Machine-learning estimates, not calculations

We ran ML-estimated r²SCAN+rVV10 on a film of NbRu (110) [P4/mmm] on TaC (100) [Fm3̄m] and found that its work of separation is 3.6 J/m². We ran ML-estimated r²SCAN+rVV10 on I4/mcm CuAl2(110) on P42/mnm MoO2(101) and found that its work of separation is 2.6 J/m².